Approximate values from a learned model for materials that may not exist:

Within ML-r2SCAN with HSE06 band edges, the V$_\text{Se}$ defect in hexagonal Rb$_{2}$Se$_{2}$ (#189) (remark: further charges may be stable) is found to have an E(0/−) - E$_{VBM}$ of 1.78 eV.
Within ML-r2SCAN+rVV10 with HSE06 band edges, a vanadium dopant on a bismuth site in rhombohedral Bi$_{2}$Te$_{2}$Se (#166) (remark: further charges may be stable) is found to have an E(0/−) - E$_{VBM}$ of 0.47 eV.
Within ML-DD-RSH-CAM, the Ba$_\text{Li}$ defect in monoclinic LiBa$_{2}$B$_{5}$O$_{10}$ (#11) (remark: further charges may be stable) is found to have an E(0/−) - E$_{VBM}$ of 7.70 eV.
The N$_\text{Lu}$ defect in tetragonal Lu$_{3}$Si$_{6}$N$_{11}$ (#100) was studied in ML-r2SCAN with HSE06 band edges (remark: further charges may be stable), where its E(0/−) - E$_{VBM}$ equals 1.96 eV.
The V$_\text{H}$ defect in triclinic C$_{15}$H$_{13}$BrN$_{2}$O$_{2}$Se (#2) was studied in ML-hybrid DFT (HSE06) (remark: further charges may be stable), where its E(0/−) - E$_{VBM}$ equals 2.19 eV.
Within ML-r2SCAN+rVV10 with HSE06 band edges, the N$_\text{O}$ defect in triclinic Bi$_{4}$Ge$_{5}$OsO$_{18}$ (#1) (remark: further charges may be stable) is found to have an E(0/−) - E$_{VBM}$ of 1.05 eV.
O vacancy in Y2SiO5 (C2/c) was studied in ML-hybrid DFT (HSE06) (remark: further charges may be stable), where its E(0/−) - E$_{VBM}$ equals 6.22 eV.
The V$_\text{O}$ defect in tetragonal Sr$_{2}$SiO$_{4}$ (#139) was studied in ML-DD-RSH-CAM (remark: further charges may be stable), where its E(0/−) - E$_{VBM}$ equals 6.79 eV.
Within ML-r2SCAN with HSE06 band edges, Cl on O's site in BaMg(SnO3)2 (P63/mmc) (remark: further charges may be stable) is found to have an E(0/−) - E$_{VBM}$ of 3.92 eV.
Within ML-r2SCAN with HSE06 band edges, Mg on Er's site in ErPO4 (I41/amd) (remark: further charges may be stable; 4f levels left out) is found to have an E(0/−) - E$_{VBM}$ of 1.26 eV.
The Fe$_\text{Rh}$ defect in tetragonal FeRhS$_{2}$ (#122) was studied in ML-hybrid DFT (HSE06) (remark: further charges may be stable), where its E(0/−) - E$_{VBM}$ equals 1.00 eV.
Within ML-DD-RSH-CAM, the N$_\text{Se}$ defect in monoclinic BaSe$_{2}$ (#15) (remark: further charges may be stable) is found to have an E(0/−) - E$_{VBM}$ of 1.71 eV.
The F$_\text{S}$ defect in monoclinic LiSrAsS$_{3}$ (#14) was studied in ML-r2SCAN+rVV10 with HSE06 band edges (remark: further charges may be stable), where its E(0/−) - E$_{VBM}$ equals 1.70 eV.
Within ML-hybrid DFT (HSE06), the Zn$_\text{Nb}$ defect in monoclinic Nb$_{2}$O$_{5}$ (#15) (remark: further charges may be stable) is found to have an E(0/−) - E$_{VBM}$ of 1.40 eV.
The In$_\text{i}$ defect in orthorhombic K$_{5}$InS$_{4}$ (#61) was studied in ML-DD-RSH-CAM (remark: further charges may be stable), where its E(0/−) - E$_{VBM}$ equals 3.93 eV.
The Fe$_\text{Mg}$ defect in cubic Mg$_{3}$BeS$_{4}$ (#215) was studied in ML-hybrid DFT (HSE06) (remark: further charges may be stable), where its E(0/−) - E$_{VBM}$ equals 3.90 eV.
As on S's site in MgS2O5 (Pbcn) was studied in ML-hybrid DFT (HSE06) (remark: further charges may be stable), where its E(0/−) - E$_{VBM}$ equals 2.16 eV.
Within ML-hybrid DFT (HSE06), the Si$_\text{As}$ defect in monoclinic Os$_{5}$As$_{4}$S$_{6}$ (#14) (remark: further charges may be stable) is found to have an E(0/−) - E$_{VBM}$ of 0.07 eV.
The N$_\text{Se}$ defect in orthorhombic Mg$_{2}$ZnSe$_{2}$S (#36) was studied in ML-r2SCAN with HSE06 band edges (remark: further charges may be stable), where its E(0/−) - E$_{VBM}$ equals 0.80 eV.
Within ML-r2SCAN with HSE06 band edges, the Si$_\text{Sr}$ defect in rhombohedral SrHg$_{3}$Ti$_{4}$O$_{12}$ (#146) (remark: further charges may be stable) is found to have an E(0/−) - E$_{VBM}$ of 2.96 eV.
The V$_\text{N}$ defect in hexagonal CaInN (#186) was studied in ML-DD-RSH-CAM (remark: further charges may be stable), where its E(0/−) - E$_{VBM}$ equals 1.54 eV.
Within ML-r2SCAN with HSE06 band edges, the Nb$_\text{Hf}$ defect in monoclinic Hf$_{2}$Sn$_{4}$Nb$_{2}$O$_{13}$ (#5) (remark: further charges may be stable) is found to have an E(0/−) - E$_{VBM}$ of 2.21 eV.
Within ML-hybrid DFT (HSE06), the N$_\text{O}$ defect in trigonal BaBiSbO$_{6}$ (#163) (remark: further charges may be stable) is found to have an E(0/−) - E$_{VBM}$ of 2.42 eV.
The V$_\text{Zn}$ defect in orthorhombic ZnSb (#61) was studied in ML-r2SCAN with HSE06 band edges (remark: further charges may be stable), where its E(0/−) - E$_{VBM}$ equals 0.00 eV.
The V$_\text{O}$ defect in rhombohedral ZnSiO$_{3}$ (#148) was studied in ML-hybrid DFT (HSE06) (remark: further charges may be stable), where its E(0/−) - E$_{VBM}$ equals 5.80 eV.
Within ML-DD-RSH-CAM, the V$_\text{Au}$ defect in monoclinic ordered AuAlTe$_{1.5}$S$_{0.5}$ (#5) (remark: further charges may be stable) is found to have an E(0/−) - E$_{VBM}$ of 0.05 eV.
The N$_\text{O}$ defect in rhombohedral SrGa$_{2}$Sb$_{2}$O$_{7}$ (#155) was studied in ML-r2SCAN with HSE06 band edges (remark: further charges may be stable), where its E(0/−) - E$_{VBM}$ equals 1.99 eV.
V on Sn's site in Mg2SnSiAs4 (I-4) was studied in ML-hybrid DFT (HSE06) (remark: further charges may be stable), where its E(0/−) - E$_{VBM}$ equals 0.54 eV.
Within ML-hybrid DFT (HSE06), Si incorporated on the Sb sublattice (SiSb) in Bi2CuSbO6 (No. 14) (remark: further charges may be stable) is found to have an E(0/−) - E$_{VBM}$ of 0.45 eV.
The H$_\text{i}$ defect in monoclinic Ge(HfO$_{3}$)$_{2}$ (#14) was studied in ML-r2SCAN with HSE06 band edges (remark: further charges may be stable), where its E(0/−) - E$_{VBM}$ equals 4.39 eV.
Within ML-hybrid DFT (HSE06), the Vac$_\text{K}$ defect in triclinic K$_{2}$Zn(H$_{2}$V$_{2}$O$_{7}$)$_{2}$·2H$_{2}$O (#2) (remark: further charges may be stable) is found to have an E(0/−) - E$_{VBM}$ of 0.92 eV.
Within ML-DD-RSH-CAM, the Cu$_\text{Zn}$ defect in tetragonal ordered ZnGe$_{0.5}$Si$_{0.5}$N$_{2}$ (#82) (remark: further charges may be stable) is found to have an E(0/−) - E$_{VBM}$ of 2.79 eV.